Surrogate-model predictions

compound; symmetry; case; theory; remark; result
c-Si; -; tin in place of one silicon atom next to a manganese interstitial; estimated HSE06; shallow levels aren't counted; +1/0 charge-state transition energy above the VBM 1.03 eV
monoclinic Ga2O3; -; nearest-neighbour configuration of one Sn atom in place of a host Ga atom and an extra Ga atom between lattice sites; ML-estimated HSE06; shallow levels aren't counted; ε(+2/0) − E_V 4.18 eV
2H-MoS2; P63/mmc; Li substituting for Mo paired with substitutional Zr on the Mo sublattice; surrogate HSE06; -; energy released by the reaction Li_Mo(0) + Zr_Mo(-2) → Li_Mo–Zr_Mo(-2) 0.62 eV
wurtzite BeO; -; 1NN complex of one Mo atom in place of a host Be atom with B occupying one Be site; estimated HSE06; -; binding energy (attraction positive) for B_Be(-3) + Mo_Be(-2) → B_Be–Mo_Be(-5) 0.55 eV